ZrTePo (P21/m) / ML-r2SCAN+rVV10 / reflectance at the local minimum of the reflection spectrum 28.7 %
Ca-La-Pt compound CaLa2Pt (Cmcm, orthorhombic) / ML-r2SCAN / reflectance at the local minimum of the reflection spectrum 40.0 %